Within ML-r²SCAN+rVV10 with HSE06 band edges, ZnSe(110) (F-43m) on MgSiN2(100) (Pna2_1) is found to have a VBM of ZnSe relative to MgSiN2 of 0.95 eV.

Within ML-r2SCAN meta-GGA, Y4Si6P3N9 (Fmm2) is found to have an estimated band-gap energy of 1.84 eV.

Within ML-r2SCAN meta-GGA, Mg2Ir5InFe2 (P4/mbm) is found to have a shear elastic modulus of 87 GPa.

amorphous Nb21Se52Te27 was studied in ML-r²SCAN+rVV10 (remark: a learned potential made the glass), where its mass density equals 5.00 g cm⁻³.

MnRh6Zn5 (Cmmm) was studied in ML-r2SCAN meta-GGA, where its resistivity ρ at 300 K equals 15.3 uOhm cm.

amorphous Sn45W30Al25 oxide was studied in ML-r²SCAN+rVV10 (remark: a learned potential made the glass), where its mass density equals 5.85 g cm⁻³.

Within ML-r²SCAN+rVV10, Fm-3m CoSi2(111) on P-6m2 MoC(11-20) (remark: this method failed a lab check) is found to have an ideal work of separation of 3.80 J/m².

Within ML-r²SCAN+D4, monoclinic Mg(H2PO2)2 (C2/c) is found to have a static k value of 4.40.

Within ML-r²SCAN+rVV10, the Dy(10-10) (P6_3/mmc)/LaRh(010) (Cmcm) interface (remark: this method failed a lab check) is found to have an ideal work of separation of 1.97 J/m².

tungsten containing dissolved chlorine at 700 kelvin was studied in ML-r2SCAN meta-GGA, where its grain boundary segregation free energy equals -2.80 eV.

amorphous Nb-Hf-O-N (cation ratio Nb:Hf = 64:36, N/(N+O) = 0.13) was studied in ML-r²SCAN with HSE06's shift (remark: a learned potential made the glass; this method failed a lab check), where its estimated band gap energy by the Tauc method equals 3.63 eV.

Within ML-r2SCAN meta-GGA, trigonal Al3BiTe6 (P-31c) is found to have an incompressibility of 11.9 GPa.

Within ML-r2SCAN meta-GGA, hexagonal CsGeOsNO5 (P6_3) is found to have an incompressibility of 27.1 GPa.

Within an ML model of a dielectric-dependent hybrid with spin–orbit coupling, β-AlIn0.25Ga0.75O3/β-Ga2O3 on β-Ga2O3(010) (remark: this method failed a lab check) is found to have a VBM of β-AlIn0.25Ga0.75O3 relative to β-Ga2O3 of -0.07 eV.

Within ML-r²SCAN with HSE06 band edges, NbO on diamond(001) (remark: this method failed a lab check) is found to have a φ_Bn of 4.08 eV.

Si/Si0.71875Ge0.28125 on In0.25Ga0.75As(110) was studied in ML-HSE06 with spin–orbit coupling (remark: this method failed a lab check), where its CBM of Si0.71875Ge0.28125 relative to Si equals 0.14 eV.

Within ML-HSE06 hybrid DFT, the (10-1) surface of HI3O8 (P21/c) (from the bulk band edges) is found to have an IP of 7.75 eV.

Within ML-r²SCAN+rVV10 with HSE06 band edges, CaMg2Sb2(0001) (P-3m1) on SnO2(110) (P4_2/mnm) is found to have a VBM of CaMg2Sb2 relative to SnO2 of 3.44 eV.

Within ML-r2SCAN meta-GGA, monoclinic FeCoSb2 (P2_1/c) is found to have an estimated band-gap energy of 0.00 eV.

Within ML-r2SCAN meta-GGA, the (0001) surface plane of rhombohedral Ca2MgRh4Ge3 (R-3m) is found to have an electron work function of 2.68 eV.

Within ML-r²SCAN+rVV10, tetragonal ZnSnSe3 (I-42d) is found to have an estimated band-gap energy of 1.11 eV.

Sr3Ca3Pb3S8O4 (R-3m) was studied in ML-r2SCAN meta-GGA (remark: without LO-TO splitting), where its highest-frequency Γ mode without LO–TO splitting equals 610 cm⁻¹.

Within ML-r2SCAN meta-GGA, tetragonal Lu2Zr6Co3As5Ir3 (P4_2/m) is found to have a resistivity ρ at 300 K of 100 uOhm cm.

Within ML-r²SCAN+rVV10, the CaNb2O4(010) (Pbcm)/Hf3Te2(001) (I4/mmm) interface (remark: this method failed a lab check) is found to have an ideal work of separation of 0.87 J/m².